Task: estimate the ML-r²SCAN+rVV10 result for the spinel-structured ZnGa2O4(001)–Pb(001) interface (remark: this method failed a lab check).
Answer: ideal work of separation (W_sep) 0.6 J m-2